According to ML-DFT-r2SCAN, iron dissolved at low concentration in titanium (space group P6_3/mmc) has a solution energy referenced to the solute's elemental chemical potential of 0.63 eV. According to ML-r2SCAN+rVV10, ruthenium dissolved at low concentration in antimony (space group R-3m) has a solution energy referenced to the solute's elemental chemical potential of 1.32 eV. According to ML-DFT-r2SCAN, zirconium dissolved at low concentration in tungsten (space group Im-3m) has a solution energy referenced to the solute's elemental chemical potential of 0.12 eV. At the ML-DFT-r2SCAN level, zinc dissolved at low concentration in bcc chromium shows a solution energy referenced to the solute's elemental chemical potential of 0.48 eV.